Y2PdMg8 (P4/mmm) was studied in ML-r2SCAN (remark: probably metallic, and in good metals electrons carry most of the heat), where its κL,min equals 0.755 W/mK. Within ML-r2SCAN, Au6Ga2Sn (C2/m) is found to have a product of resistivity and electron mean free path along the most favourable axis of 10.6 ×10⁻¹⁶ Ω m². Within ML-r2SCAN, the neutral point defect Vac_Mg in hexagonal magnesium zirconium nitride MgZr₄N₃ (No. 194) is found to have a change in total supercell magnetisation on introducing a vacancy of 0.003 μB. Yb3Al4 (R-3) was studied in ML-r2SCAN, where its estimated band gap including spin-orbit coupling equals 0.00 eV. trigonal niobium zinc nickel carbide Nb₃ZnNi₂C₃ (No. 156) was studied in ML-r2SCAN, where its energy by which FM order is favored over the best competing order equals 1 meV per magnetic atom. Within ML-r2SCAN shifted to the HSE06 gap+SOC, monoclinic PbLi₂SiS₄ (No. 8) is found to have an absorption threshold for vertical transitions at α = 10 μm⁻¹ of 2.86 eV. Within ML-r2SCAN+SOC, CdSiO3 (P21/c) is found to have a spin-splitting strength α in the conduction band of 0.0000 eV Å. Ag5Au7 (C2/m) was studied in ML-r2SCAN, where its reflectance at a wavelength of 633 nm equals 92.8 %.